Surrogate-model predictions

crystal, theory, remark, work of separation (WoS) [J/m²]
R32 Ni3S2(10-11) on Pm-3m Sc3InN(100), ML-predicted r2SCAN+rVV10, -, 2.45
P6/mmm ThNi2(10-11) on P-3m1 MgI2(0001), ML-predicted r2SCAN+rVV10, this method failed a lab check: work of separation, 0.33